Estimates, from a fitted model

ML-estimated lattice thermal conductivity [W/(m K)]
Al$_{3}$Hg$_{4}$Li$_{3}$Te$_{12}$Zn$_{2}$ 1.0
OsTbO 7.9
YbZn2C2 7.7
Ba3SiSe 0.77
GaP$_{0.56}$Sb$_{0.44}$ 16
Ni$_{1.25}$Sr$_{0.75}$P 5.3
KCaBi 1.5
B$_{4}$Co 26
AlKTe$_{2}$ (I$\bar{4}$2d) 1.2
Fe$_{2}$Ge$_{3}$Se$_{3}$ (R$\bar{3}$) 3.5
CaHg$_{2}$Sb$_{2}$ 0.8
As$_{2}$Hg$_{3}$ 0.46
As$_{8}$Cd$_{3}$Ge$_{3}$Te$_{3}$ 1.3
CsMgSb 1.8
Au$_{2}$FeP 1.8
Nd$_{0.85}$Fe$_{3.8}$Os$_{0.2}$Sb$_{12}$ 1.2